Estimates from a network trained on simulations for real and hypothetical materials

Calculations on TiVGaAs2I (P4mm) with ML-r2SCAN yield an optical reflectivity R at 650 nm of 44.4 %.
Calculations on YLa7C6F2 (Cmmm) with ML-r2SCAN yield an optical reflectivity R at 650 nm of 35.7 %.
With ML-r2SCAN, we obtain for Ir6RhMn2 (C2/m) an optical reflectivity R at 650 nm of 71.1 %.
With ML-r2SCAN, we obtain for skutterudite Pt4SrGe12 an optical reflectivity R at 650 nm of 49.0 %.
With ML-r2SCAN, we obtain for UPt6Sn (P4/mmm) an optical reflectivity R at 650 nm of 55.6 %.
With ML-r2SCAN, we obtain for Ni2RhCr (I-4m2) an optical reflectivity R at 650 nm of 67.0 %.
Calculations on Mg3La5Sb (P63/mcm) with ML-r2SCAN yield an optical reflectivity R at 650 nm of 61.1 %.
Calculations on La3PuC7Cl5 (Pm) with ML-r2SCAN yield an optical reflectivity R at 650 nm of 22.7 %.
Calculations on ZnIrMoTa2 (Imm2) with ML-r2SCAN yield an optical reflectivity R at 650 nm of 55.1 %.
With ML-r2SCAN, we obtain for Rh2Mo3V9Mg11 (P2) an optical reflectivity R at 650 nm of 60.7 %.
With ML-r2SCAN, we obtain for RbSc3Te4Pd15Se12 (P-3m1) an optical reflectivity R at 650 nm of 42.8 %.
Calculations on NiMo2TiSb4 (P-3m1) with ML-r2SCAN yield an optical reflectivity R at 650 nm of 48.6 %.